Estimated by a model fitted to DFT

1. R-3m KNdTe2(0001) on P21212 As2SO6(001): ML-r²SCAN+rVV10 work of separation 0.58 J/m²
2. P$\bar{6}$m2 TaN(10$\bar{1}$0) grown on Fm$\bar{3}$m BaS(100): ML-r²SCAN+rVV10 (remark: this method failed a lab check: work of separation) work of separation 0.64 J/m²
3. Fm$\bar{3}$m Pd(110) grown on Cmcm CaTi$_{2}$O$_{4}$(021): ML-r²SCAN+rVV10 work of separation 3.75 J/m²
4. P4$_{2}$/mnm GeO$_{2}$(100) grown on Pm$\bar{3}$m KMgF$_{3}$(110): ML-r²SCAN+rVV10 work of separation 0.34 J/m²